Surrogate-model predictions

## monoclinic HfO2, Al occupying one Hf site in the first coordination shell of one Na atom in an interstitial position
estimated HSE06 results
fixed-charge binding energy for Al_Hf(-1) + Na_i(+1) → Al_Hf–Na_i(0): 1.06 eV